Estimated by a model fitted to DFT

## orthorhombic BiTi8O7(010) covered by WC-type MoP(10-11)
estimated r2SCAN+rVV10 results
ideal work of separation (W_sep): 2.7 J m⁻²